Estimated by a model fitted to DFT

Compound & Case & Method & Remark & Result \\
\hline
rhombohedral LaAlO3 & W at a site normally held by Al in the first coordination shell of one B atom in place of a host Al atom & ML-estimated HSE06 & shallow levels aren't counted & +2/+1 transition level relative to the CBM (downward) 1.84 eV \\
bulk 2H-MoS2 & Ti_Mo substitution beside Be at a Mo site & estimated HSE06 & shallow levels aren't counted & transition level below conduction band (0/-1) 1.41 eV \\
β-Ga2O3 & P at a site normally held by Ga in the first coordination shell of Li at a site normally held by Ga & ML-estimated HSE06 & shallow levels aren't counted & location of ε(+2/+1) above the valence band edge 0.8 eV \\
c-Si & Si at an interstitial site as a nearest neighbour of the Pd_Si substitutional defect & ML-estimated HSE06 & - & binding energy in the neutral charge state 2.47 eV \\